Compound; Symmetry; Theory; K0 [GPa]
Ta3RuPd2AlGe2; Amm2; ML-r²SCAN; 208